Machine-learning estimates, not calculations

formula & space group & case & theory & E$_{bind}$ (P$_\text{Si}^{+1}$ + N$_\text{i}^{-1}$ -> (P$_\text{Si}$–N$_\text{i}$)$^{0}$, energy released on pairing) [eV] \\
\hline
zinc blende Si$_{0.5}$Ge$_{0.5}$ & F$\bar{4}$3m & P$_\text{Si}$–N$_\text{i}$, an ordered alloy & estimated HSE06 hybrid DFT & 0.71 \\